ML-r²SCAN predicts that orthorhombic InMn2PN4 in Pmn21 has an optical permittivity ε_opt of 6.98.
ML-HSE06 predicts that orthorhombic InLaO3 in Pnma has an optical permittivity ε_opt of 4.24.
ML-r²SCAN predicts that orthorhombic Ti2PbO5 in Pmmn has an optical permittivity ε_opt of 4.83.
ML-HSE06 predicts that monoclinic U2Se3Br4O in P2/c has an optical permittivity ε_opt of 5.04.